Predictions of a model fitted to DFT for possibly hypothetical materials (not simulated directly).

ML-r²SCAN shifted to the HSE06 gap run on BeTcH9 (P63/mmc) finished: refractive index for 589 nm light polarised parallel to the c-axis = 1.94
ML-r²SCAN shifted to the HSE06 gap run on Nb6PbCsF18 (P-31c) finished: refractive index for 589 nm light polarised parallel to the c-axis = 1.83
ML-r²SCAN+U shifted to the HSE06 gap run on Mn10HfCa5Ra14O43 (P2_12_12_1) finished: refractive index for 589 nm light polarised parallel to the c-axis = 2.17
ML-r²SCAN shifted to the HSE06 gap run on InBH4 (P4_2/nmc) finished: refractive index for 589 nm light polarised parallel to the c-axis = 2.09